Estimated by a model fitted to DFT

{"compound": "BaWO4(001) (scheelite structure)/Os(0001) interface", "method": "ML-estimated r2SCAN+rVV10", "remark": "this method failed a lab check: a work of adhesion's change between two substrates", "work of separation [J/m²]": 0.87}